* amorphous Si57Al32Ta11 oxide: ML-HSE06 (remark: a learned potential made the glass) estimated Eg (with band tails) 5.2 eV
* BrOY(01-1) surface in P-1, No. 2, from the bulk band edges: ML-r2SCAN E_vac − E_VBM 7.3 eV
* LaY0.75Sc0.25O3/Pb0.5Sr0.5HfO3 heterojunction, pseudomorphic on KTa0.75Nb0.25O3(001): an ML model of a dielectric-dependent hybrid + SOC (remark: this method failed a lab check) conduction-band offset (Sr0.5Pb0.5HfO3 minus LaSc0.25Y0.75O3) -2.2 eV
* walstromite (BaCa2Si3O9), P_Si, in the growth that favours it most: ML-r²SCAN with HSE06 band edges (remark: further charges may be stable) formation energy with the Fermi level at midgap 0.3 eV
* ZnVAs2O7 in P21/c, No. 14, interstitial As diffusion, ion charge: 3, path: the easiest: ML-r²SCAN+U on a learned potential's paths activation energy for migration 0.7 eV
* β-Al0.25In0.5Ga1.25O3/β-Ga1.25Al0.75O3 heterojunction, pseudomorphic on β-Ga2O3(−201): an ML model of a dielectric-dependent hybrid + SOC (remark: this method failed a lab check) conduction-band offset (β-Al0.75Ga1.25O3 minus β-Al0.25In0.5Ga1.25O3) 0.6 eV
* P3121 Se(10-10) on Fm-3m CaSe(100), fit 2: ML-r²SCAN+rVV10 (remark: this method failed a lab check) ideal work of separation (W_sep) 0.3 J/m²
* Sr4As2Te in Cc, No. 9: ML-r²SCAN+rVV10 G-modulus 24 GPa
* Ta5Al3 in C2/m, No. 12, Ta–Al antisite pair, charge: 0: ML-r2SCAN E_f (close antisite pair) 1.1 eV
* K2Rb4Zn2SnRuO9 in I222, No. 23: ML-r2SCAN conduction-band effective mass 12 m_0
* cubic Rb2S(110) covered by hexagonal GdInO3(10-10): ML-r²SCAN+rVV10 with HSE06 band edges (remark: 4f levels left out) valence-band offset (GdInO3 minus Rb2S) -1.4 eV
* Ba5Pt2O9 in P321, No. 150, N_O: ML-HSE06 (remark: further charges may be stable) (0/-) charge transition level above the VBM 1.7 eV
* AgCoCr4S8 in F-43m, No. 216: ML-r2SCAN (remark: without LO-TO splitting) top zone-centre optical mode 377 cm^-1
* C26H6F10N2 in R3c, No. 161, N_i: ML-HSE06 (remark: further charges may be stable) (+/0) charge transition level above the VBM 0.6 eV
* C13H8Cu2N2O5 in C2/c: ML-r2SCAN high-frequency dielectric constant ε∞ (r2SCAN) 3.5
* ZnGa2O4(100) surface in Fd-3m, No. 227: an ML model of the study of adsorption in HSE06+D4 (starting from r²SCAN's structures) energy change on fluorine adsorption using the HSE06 hybrid functional with Grimme's D4 dispersion 1.4 eV
* PdP2 in C2/c, No. 15, N_P: ML-r²SCAN with HSE06 band edges (remark: further charges may be stable) (0/-) charge transition level above the VBM 1.0 eV
* Bi0.5La0.5AlO3/Ag0.5Na0.5TaO3 heterojunction, pseudomorphic on SrTiO3(001): an ML model of a dielectric-dependent hybrid + SOC (remark: this method failed a lab check) conduction-band offset (Na0.5Ag0.5TaO3 minus La0.5Bi0.5AlO3) -0.5 eV
* V in Fm-3m, No. 225, single scandium impurity atom: ML-r2SCAN dissolution energy from the elemental solute 1.5 eV
* a-SiO2-CaO-La2O3 (molar ratio 55:39.2:5.8): ML-r²SCAN+rVV10 (remark: a learned potential made the glass) density 3.2 g/cc
* Ge/Ge0.34375Si0.65625 heterojunction, pseudomorphic on Si0.9375Ge0.0625(001): ML-HSE06 + SOC (remark: this method failed a lab check) valence-band offset (Ge minus Si0.65625Ge0.34375) 0.7 eV
* Cs2HgTeS4 in I-42m, No. 121: ML-r2SCAN electronic part of the relative permittivity (εel) 4.9
* HfTi2Pt2Sn3 in Amm2: ML-r2SCAN incompressibility 133 GPa
* C8H14O12Sr2 in P21/c, No. 14: ML-r²SCAN+rVV10 (remark: without LO-TO splitting) top zone-centre optical mode 3543 cm^-1
* amorphous SiO2/HfO2 interface modified by an oxide layer of 50 at.% Al and 50 at.% Li on a cation basis: ML-r2SCAN (remark: a learned potential made the glass; this method failed a lab check; the HfO2 is largely crystalline) threshold-voltage change (ΔVTH) -0.51 V
* Ta5V9Fe6O40 in P-3m1, No. 164: ML-r²SCAN+U estimated Eg 0.3 eV
* CrV(PO4)N in C2, No. 5: ML-r2SCAN electronic part of the relative permittivity (εel) 5.0
* CaLaCuTeS2(010) surface in Cmcm, No. 63, from the bulk band edges: ML-HSE06 E_vac − E_VBM 3.9 eV
* cubic Dy2O3(110)/tetragonal Fe2B(001): ML-r²SCAN+rVV10 (remark: this method failed a lab check) ideal work of separation (W_sep) 1.8 J/m²
* Li3Ag2AuGa6O12 in P-31m, No. 162, Zn_Ga: an ML model of the study of a defect (r²SCAN, against HSE06's band edges) (remark: further charges may be stable) mid-gap defect formation energy in the most favourable chemical-potential limit -0.1 eV
* Mn3Si on 4H-SiC(0001): ML-r²SCAN with HSE06 band edges (remark: this method failed a lab check) n-SBH 1.2 eV
* Y3Ge9Ag2 in Immm: ML-r2SCAN G-modulus 37 GPa